Surrogate-model predictions

ZrSiO4 (I41/amd), vanadium migration by the interstitial mechanism, zircon-type, charge +5 / surrogate r²SCAN / migration barrier 0.91 eV
ZrO2, Al_i^+3, monoclinic / estimated r2SCAN / kinetic barrier to long-range diffusion 2.25 eV
SnO2, diffusing Ge interstitials in the +2 charge state, rutile / estimated r2SCAN / migration barrier 1.09 eV
anatase TiO2, Fe_Ti with a neighbouring V_Ti, q = -5 / ML-estimated r2SCAN / migration enthalpy 2.06 eV
CdTe, Si(i) with charge 0, zinc-blende / ML-estimated r2SCAN / migration barrier 0.54 eV
zinc-blende InP, Nb interstitial in charge state +2 / ML-predicted r2SCAN / diffusion barrier 1.53 eV
SiC (P63mc), As(i) [+3], 4H / ML-predicted r2SCAN / migration barrier 2.61 eV
Y2O3, interstitially diffusing B, q = +1, bixbyite / surrogate HSE06 / rate-limiting migration barrier 1.76 eV
Cu2O (Pn-3m), migration of interstitial K, cuprite, charge +1 / ML-predicted HSE06 / hopping barrier for long-range diffusion 0.22 eV
orthorhombic Si2N2O, B on interstitial sites [+1] / ML-HSE06 / activation energy for migration 1.39 eV
Pt (Fm-3m), Re(Pt) diffusing via V(Pt), fcc / estimated r2SCAN / migration barrier 1.7 eV
ZnSe, vacancy-assisted Sc on Zn sites (with V_Zn) in charge state -1, zinc-blende / surrogate r2SCAN / kinetic barrier to long-range diffusion 1.5 eV
YOF (R-3m), C in interstitial configuration in charge state +2, rhombohedral / ML-estimated r2SCAN / migration barrier 1.17 eV
Ge (Fd-3m), Fe substituting Ge and migrating via a Ge vacancy in charge state +1, diamond-cubic / ML-predicted r2SCAN / hopping barrier for long-range diffusion 0.95 eV
rhombohedral LaAlO3, diffusing Br interstitials in the -1 charge state / ML-predicted r2SCAN / migration enthalpy 1.19 eV
HfO2, Fe_i with charge +1, monoclinic / ML-predicted r2SCAN / energy barrier for diffusion (excluding formation) 2.86 eV
ZnS (F-43m), mobile interstitial Mo in the +4 charge state, zinc-blende / ML-predicted r2SCAN / migration barrier 1.53 eV
CaF2 (Fm-3m), Sn migration by the interstitial mechanism, fluorite-type, charge +4 / ML-estimated r2SCAN / migration enthalpy 2.69 eV
bcc Nb, Sb substituting Nb and migrating via a Nb vacancy / ML-estimated r2SCAN / activation energy for migration 1.04 eV
WSe2, Cu_int in charge state +1, bulk 2H / ML-r2SCAN / kinetic barrier to long-range diffusion 0.74 eV
litharge-type SnO, diffusing Ag interstitials with charge +2 / ML-r2SCAN / energy barrier for diffusion (excluding formation) 0.57 eV
ZnTe, Al in interstitial configuration in charge state +1, zinc-blende / ML-estimated HSE06 / hopping barrier for long-range diffusion 0.95 eV
Y3Al5O12, interstitial C carrying total charge +4, garnet / ML-predicted r2SCAN / migration enthalpy 1.46 eV
rock-salt TiC, Sn_C–V_C complex / ML-r2SCAN / hopping barrier for long-range diffusion 5.38 eV